Estimates, from a fitted model

For each compound: ML-estimated volume per atom [Å³ per atom]; ML-estimated formation enthalpy [eV/atom]
GaH7Ir3S2, 10.65, -0.23
K3MoBr6, 33.5, -1.55
Ti0.9Mo0.1Pt, 15.50, -0.83
Ca7C3N2, 19.95, -0.58
CsSi6Ni4, 16.06, -0.33
NaMg4V6Sb3O24, 12.37, -2.43
Li2BH3C2O7, 9.87, -1.70
LiNdSe0.05Ge0.95O4 (space group Pbcn), 12.00, -2.80
AsWOF9, 15.12, -2.38
FeCo6WC5, 9.25, 0.07
WH8N6O3, 9.65, -0.36
Dy2Ga3, 21.6, -0.72
LuAgS2, 21.7, -1.49
Hf2H5PbBrN6O, 12.73, -0.70
Ce2Rh3Si4, 17.31, -1.04
MnSeO4·2H2O, 10.34, -1.18
Tm3Si4Ni29Ge10, 12.65, -0.50
Si2Fe17C2N6, 9.88, -0.18
C4H2OSe, 13.01, -0.01
Si1.96Ge0.04Cl2O3, 20.2, -2.52
Cs2TiAg2O4, 20.5, -1.77
Na2AlH4BrO4, 12.51, -1.82
CeBaBi5O10, 16.85, -1.89
Mn11Cr, 12.55, -0.06
K3GePSe7, 29.2, -0.79
KMgH4SO6F, 10.71, -1.87
Ba2PrInTe5, 36.1, -1.49
Cu8N3O10, 11.63, -0.47
Ho4InRh2Ge4 (space group C2/m), 20.1, -0.93
Nd2GeN, 21.6, -1.24
TbCI, 24.4, -1.01
Ca2TeMoO6, 15.46, -2.41